Task: estimate the ML-DFT-r2SCAN result for orthorhombic LaMgPd2 in Pmmn.
Answer: solar absorptance of an opaque sample 40 %

Q: What does ML-DFT-r2SCAN give for rhombohedral Hf10Zn2Sb3Ir3 in R-3?
A: The solar absorptance of an opaque sample is 46 %.

Task: estimate the ML-DFT-r2SCAN result for Zr8Sb in I4/mmm.
Answer: solar absorptance of an opaque sample 37 %

Q: What does ML-DFT-r2SCAN give for orthorhombic Na2Li5AlZnSn4 in F222?
A: The solar absorptance of an opaque sample is 49 %.

Task: estimate the ML-DFT-r2SCAN result for orthorhombic Mn2Au5Si in Pbam.
Answer: solar absorptance of an opaque sample 34 %

Q: What does ML-DFT-r2SCAN give for trigonal V10Si6C in P-31m?
A: The solar absorptance of an opaque sample is 42 %.

Task: estimate the ML-DFT-r2SCAN result for cubic Zr6Mg23As in Fm-3m.
Answer: solar absorptance of an opaque sample 35 %

Q: What does ML-DFT-r2SCAN give for hexagonal Ni3Ga2Al in P63mc?
A: The solar absorptance of an opaque sample is 41 %.

Task: estimate the ML-DFT-r2SCAN result for hexagonal NdPt3B in P63mc.
Answer: solar absorptance of an opaque sample 41 %

Task: estimate the ML-DFT-r2SCAN result for monoclinic BaCaAuGe3 in C2/m.
Answer: solar absorptance of an opaque sample 54 %

Task: estimate the ML-DFT-r2SCAN result for orthorhombic V3Au4Ga4 in Immm.
Answer: solar absorptance of an opaque sample 45 %

Task: estimate the ML-DFT-r2SCAN result for tetragonal Zr2CrAl in P4/mmm.
Answer: solar absorptance of an opaque sample 45 %

Task: estimate the ML-DFT-r2SCAN result for TbNiAl4 in Cmcm.
Answer: solar absorptance of an opaque sample 39 %

Q: What does ML-DFT-r2SCAN give for Sc2MgTl5 in Pbam?
A: The solar absorptance of an opaque sample is 32 %.

Q: What does ML-r²SCAN+rVV10 give for orthorhombic Y8Te16Pd in P212121?
A: The solar absorptance of an opaque sample is 56 %.

Q: What does ML-DFT-r2SCAN give for Ti3AlN2 in P63/mmc?
A: The solar absorptance of an opaque sample is 42 %.